Output of a DFT surrogate for possibly hypothetical materials (not simulated directly):

[ML-r²SCAN] Hf2GaAu (P4_2/mmc, #131): vibrational energy at 0 K = 22.1 meV atom⁻¹